Estimates, from a fitted model

Columns: ML-estimated Debye temperature Θ_D [K]; ML-estimated coefficient of thermal conductivity [W/(m K)]; ML-estimated enthalpy of formation from the elements [eV/atom]; ML-estimated α_L [ppm/K]
RhAl$_{2}$, 467 43.8 -0.8 11.1
Dy$_{2}$Rh$_{3}$Si$_{1.5}$Ge$_{3.5}$, 332 9.5 -0.9 11.0
NiNb$_{3}$, 360 11.0 -0.11 7.9
CuGe6H5Se, 264 2.37 0.04 14.2
NiSrGe$_{3}$, 321 28.6 -0.48 16.1
Mo2AlC, 510 27.5 -0.23 8.3
InCe, 179 6.4 -0.58 13.8
RePb3Br2O5, 148 0.76 -1.4 20.4
ReGdO [Ima2], 318 5.4 -1.8 8.2
GdOBiS$_{1.98}$Se$_{0.02}$ [P4/nmm], 225 1.85 -1.8 13.6
Ir$_{6}$LuGe$_{6}$, 290 7.1 -0.49 8.8
Nd3PC, 276 9.2 -0.9 9.5
GaNiGe, 345 47.8 -0.32 15.1
Mg$_{0.87}$Zn$_{1.13}$O$_{2}$, 507 16.4 -2.4 5.6
Cu$_{3}$Ta$_{4}$NaO$_{12}$, 426 2.01 -2.4 7.0
MgRhY$_{4}$, 233 1.07 -0.42 12.8
BaCs$_{2}$GeSe$_{4}$, 141 0.61 -1.4 24.6
Ru$_{2}$Sr, 217 13.5 0.11 10.8
Dy4ZrTl, 191 3.19 -0.26 10.9
CuIr2Te3.9S0.1, 160 3.42 -0.27 10.2
SrAs$_{3}$Pd$_{5}$, 238 11.7 -0.65 15.4
La5B4Rh21 [P6/mmm], 325 21.3 -0.53 9.3
Be2InS3, 364 3.57 -0.9 10.3
InSn$_{2}$Ti$_{5}$, 321 3.14 -0.42 11.9